Approximate values from a learned model for known or invented materials (not calculations).

I4/mcm Zr2Si(001) on F-43m CdSe(110) | ML-r2SCAN+rVV10 (remark: this method failed a lab check) | ideal work of separation (W_sep) 2.3 J/m²
CaMg11Zn (space group C2/m) | ML-DFT-LDA | estimated electronic band gap 0.0 eV
BaIr4Zn4 (space group P4_2/n) | ML-r2SCAN meta-GGA | bulk modulus K 134 GPa
Pt3Sb3ScSn3 (space group Amm2) | ML-r2SCAN+rVV10 | plasma energy 3.5 eV
FrPS4Sn2 (space group Pmn2_1), (2 1 0) surface, from the bulk band edges | ML-r2SCAN meta-GGA | VBM depth below vacuum 4.8 eV
cubic InSb(110) deposited on cubic CdS(110) | ML-r2SCAN+rVV10 with HSE06 band edges | band offset VBM(film) − VBM(substrate) 1.8 eV
Mo4O12SnSr3 (space group P4/nmm) | ML-r2SCAN+U | CBM effective mass 1.5 m_e
In2S5Si (space group P2_1/c), calculated at 300 K | ML-r2SCAN+rVV10 | isotopically pure lattice thermal conductivity 1.2 W/(m·K)
W (space group Pm-3n), dilute Ba solute | ML-r2SCAN meta-GGA | E_sol relative to the pure solute element 7.4 eV
BaTi2O5 (space group Pnma), (010) surface | ML-r2SCAN meta-GGA | VBM depth below vacuum 5.8 eV
C14H28N2O8 (space group P-1), (10-1) surface, from the bulk band edges | ML-HSE06 hybrid DFT | VBM depth below vacuum 6.5 eV
β-Al0.5In0.5GaO3/β-Al0.25In0.5Ga1.25O3 on β-Al1.25Ga0.75O3(−201) | an ML model of a dielectric-dependent hybrid with spin–orbit coupling (remark: this method failed a lab check) | band offset CBM(second layer) − CBM(first layer) -0.1 eV
GaTe6Ti2 (space group P-31m) | ML-r2SCAN+rVV10 | plasma energy 2.6 eV
GaAs0.0625P0.9375/In0.5Ga0.5P on GaAs(110) | ML-HSE06 with spin–orbit coupling (remark: this method failed a lab check) | band offset VBM(first layer) − VBM(second layer) 0.2 eV
Sc4Mo3Ru (space group Pmm2) | ML-r2SCAN meta-GGA | G-modulus 42 GPa
HfFe4N5 (space group I4/m), (001) surface | ML-r2SCAN meta-GGA | surface energy σ 1.1 J/m²
antifluorite beryllium carbide, Pt_Be | ML-r2SCAN with HSE06 band edges (remark: further charges may be stable) | (+/0) charge transition level above the VBM 0.9 eV
La3O16SbTa3Tl (space group Cmm2) | ML-r2SCAN meta-GGA | estimated electronic band gap 2.4 eV
LaScO3/NaTa0.5Sb0.5O3 on AgNbO3(001) | an ML model of a dielectric-dependent hybrid with spin–orbit coupling (remark: this method failed a lab check) | band offset CBM(second layer) − CBM(first layer) -1.6 eV
BaDy2Ge8Ni4 (space group Cmce), (1 1 0) surface | ML-r2SCAN meta-GGA | surface energy σ 1.0 J/m²
a-Hf26.2Ta6.1O67.7 | ML-r2SCAN with HSE06's shift (remark: a learned potential made the glass; this method failed a lab check) | estimated band gap energy by the Tauc method 5.0 eV
Sc3CoC4/3C-SiC(110) contact | ML-r2SCAN with HSE06 band edges (remark: this method failed a lab check) | n-type SBH 0.5 eV
Ag3O6SbZn2 (space group R-3c) | ML-r2SCAN meta-GGA | CBM effective mass 0.4 m_e
Al(100)/monolayer PdSe2 junction | ML-r2SCAN+rVV10 with HSE06 band edges (remark: this method failed a lab check) | n-type SBH 1.1 eV